Crystal; Method; Work of separation without relaxation [J/m2]
ML tin selenide/molybdenum(111) interface; ML-r2SCAN+rVV10; 3.84
ML phosphorene/rhenium(0001) interface; ML-r2SCAN+rVV10; 3.81